Estimated by a model fitted to DFT

Q: What does estimated r2SCAN+rVV10 give for Fm-3m SrSe(100) on P4/nmm LaCuOS(001)?
A: The work of separation is 0.91 J/m².

Task: estimate the estimated r2SCAN+rVV10 result for cubic ScPt$_{3}$ (110) on β-K$_{2}$SO$_{4}$ (100) (remark: this method failed a lab check: work of separation).
Answer: work of separation 0.73 J/m²

Task: estimate the estimated r2SCAN+rVV10 result for monoclinic LaTaO$_{4}$ (001) on hexagonal Si$_{3}$N$_{4}$ (10$\bar{1}$0).
Answer: work of separation 2.14 J/m²

Q: What does estimated r2SCAN+rVV10 give for trigonal SiTe$_{2}$ (01$\bar{1}$1) on cubic BaF$_{2}$ (111) (remark: this method failed a lab check: work of separation)?
A: The work of separation is 0.21 J/m².

Task: estimate the estimated r2SCAN+rVV10 result for orthorhombic Ir$_{2}$Si (100) on hexagonal Pr (0001).
Answer: work of separation 4.22 J/m²

Q: What does estimated r2SCAN+rVV10 give for P42/mnm MoO2(101) on P42/mnm Bi2MgO6(101) (remark: this method failed a lab check: work of separation)?
A: The work of separation is 3.98 J/m².

Task: estimate the estimated r2SCAN+rVV10 result for Ima2 Sr2In2O5(100) on Fm-3m ThO2(110).
Answer: work of separation 2.08 J/m²

Task: estimate the estimated r2SCAN+rVV10 result for Cmc21 WP2(010) on Cmc21 Cs2Se3(110) (remark: this method failed a lab check: work of separation).
Answer: work of separation 0.52 J/m²